Surrogate-model predictions for materials that may not exist (not simulated directly):

When GaN with an a-W0.6Ta0.4O2.2 overlayer is calculated with ML-r²SCAN with hybrid band edges (remark: a learned potential made the glass; this method failed a lab check), the electron barrier is 0.8 eV.